Approximate values: calculated results with some random noise added.

Approximate HSE06 | AlAs on (001) GaAs with C substitution for As at the interface (2D concentration of 1.56×10¹⁴ atoms per cm²) | E(As site, bulk AlAs) − E(main interface site) | about 0.2 eV
Our approximate HSE06 estimate of the maximum E_saddle among steps that move the dopant for O migration by the vacancy mechanism in C (Fd-3m, diamond-cubic, on C's site, paired with a vacancy of C, charge -1, unpaired electrons: 3) (remark: The lowest form's or the saddle's largest moves, in the smaller cell and then in HSE06, add up to over 0.8 Å, so HSE06's value is less sure; If the spin changes on the way, to 1 unpaired electrons, the barrier in r2SCAN could be as low as 4.81 eV; If the spin changes on the way, to 1 unpaired electrons, the barrier in HSE06 could be as low as 5.16 eV) is 5.4 eV.
Within approximate HSE06, the pairing energy (energy cost of separating the pair) for neutral pair from neutral constituents for a pair made of aluminum on the zinc site and nitrogen on the oxygen site in IGZO (P2/m, ordered alloy) comes to 1.85 eV.
At the approximate r2SCAN+rVV10 level, the interface separation energy for gold(001) on top of Ta-terminated ditantalum nitride (10−11) (ε-Fe2N type) is 4.08 J/m².
Using approximate HSE06, we find that the pairing energy (energy cost of separating the pair) for neutral pair from neutral constituents for a pair made of lutetium on the hafnium site and silicon on the hafnium site in monoclinic hafnium dioxide (P21/c) is 1.17 eV.
The approximate r2SCAN (VASP, relaxed) prediction for the E_seg relative to the bulk of sample 4 of Si0.5Ge0.5 contacted by amorphous Ti0.33(Si,Ge)0.67 with the Si atom at site 1 of plane 3 (adjacent to 3 Ge and 1 Si) replaced by P is -0.8 eV.
Modelling a pair made of boron on the silicon site and scandium on the silicon site in 4H-silicon carbide with approximate HSE06, one finds that the pairing energy (energy cost of separating the pair) for neutral pair from neutral constituents is about 1.1 eV.
The short answer is that the approximate r²SCAN VBO (In0.25Ga0.75N − GaN) for the In0.25Ga0.75N/GaN(0001) interface is -0.1 eV.
Result for substitutional P on the Ge site at the GaAs/Ge(110) interface (2D concentration of 1.46×10¹⁴ atoms per cm²), approximate HSE06 level, segregation energy relative to bulk germanium: about -0.13 eV.
The approximate r²SCAN data give the lowest site segregation energy ΔE_seg for the Sr impurity in Co at T = 400 K as -3.38 eV.
Using approximate r2SCAN+rVV10 with HSE06 band edges, we find that the VBO (CdBr2 − LaOCl) for 1L-lanthanum oxychloride/1L-cadmium bromide (remark: this method failed a lab check: barrier for holes) is -0.1 eV.
Q: What is the approximate PBE0 (2+/0) transition level above the valence band for N on O's site in bixbyite In2O3 (Ia-3)? A: 2.0 eV.
[approximate PBE0] The (0/-) acceptor level above the valence band for a pair made of carbon on the oxygen site and carbon on the oxygen site in monoclinic hafnium dioxide (P21/c) (remark: a level of C_O–C_O may be missing) is 5.2 eV.
Going by approximate r²SCAN, the lowest site segregation energy ΔE_seg for the In impurity in Pt at T = 850 K should be -0.5 eV.
In the case of a pair made of lanthanum on the zirconium site and lanthanum on the zirconium site in ordered Hf0.5Zr0.5O2 (Pc, ordered alloy) (remark: La_Zr–La_Zr(0) has rearranged away from the named sites; the host may rearrange around La_Zr–La_Zr(0)), the pairing energy (energy cost of separating the pair) for neutral pair from neutral constituents from approximate HSE06 is about 0.68 eV.
